Machine-learning estimates for real and hypothetical materials (not simulated directly)

formula; space group; case; method; E_vac − E_VBM [eV]
Li₂AgPSe₄; I4̄2m; (001) surface plane, from the bulk band edges; ML-r2SCAN; 5.7
NiLi₂RbO₂; I4/mmm; (100) surface plane, from the bulk band edges; ML-r2SCAN; 2.5
Ca7GeN6; Pmmm; (011) surface, from the bulk band edges; ML-r2SCAN; 2.6
CuScBaTe₃; Pnma; (211) surface plane, from the bulk band edges; ML-HSE06; 4.5